crystal	symmetry	theory	bandgap (r2SCAN, SOC not included) [eV]
K4Sn4I3BrF8	Cm	ML-r²SCAN	2.7